Calculated results with some random noise added

compound; symmetry; case; method; result
diamond cubic Si; Fd-3m; Ga substituting for Si in the first coordination shell of Bi occupying one Si site; approximate HSE06; Fermi-level-dependent binding energy at mid-gap 0.69 eV
monoclinic HfO2; P21/c; scandium on the hafnium site next to yttrium replacing a hafnium atom; approximate HSE06; binding energy of the complex formed via Sc_Hf(0) + Y_Hf(0) → Sc_Hf–Y_Hf(0) 1.03 eV